Estimated by a model fitted to DFT

Task: estimate the surrogate r2SCAN+rVV10 result for the orthorhombic W$_2$C (010)/hexagonal ZnO (10$\bar{1}$0) interface (remark: this method failed a lab check: work of separation).
Answer: work of separation 2.65 J/m²